A fitted model's guesses for known or invented materials (not calculations).

crystal  space group  method  remark  result
Cu4 O19 W4 Y2  P2/c  ML-r2SCAN+rVV10  without LO-TO splitting  top optical phonon 925 cm-1
amorphous Y63La20Al9Ti8 oxide  -  ML-r2SCAN+rVV10  a learned potential made the glass  density 5.17 g/cm³